Calculated results with some random noise added

We ran approximate HSE06 on interstitial F next to a H_i interstitial in m-HfO2 (remark: F_i–H_i can rearrange into a lower defect; F_i can rearrange into a lower defect) and found that its charge-conserving binding energy for F_i(-1) + H_i(-1) → F_i–H_i(-2) is -0.34 eV.
We ran approximate HSE06 on a nearest-neighbor pair of F on the O site and C replacing an O atom in Hf0.5Zr0.5O2 in hafnia's polar orthorhombic form, with Hf and Zr in alternate (001) planes (remark: the host may rearrange around C_O–F_O(+7); C_O–F_O(+7) may not be converged; the host may rearrange around C_O–F_O(+5)) and found that its energy of the +7/+5 transition above the valence band top is 2.18 eV.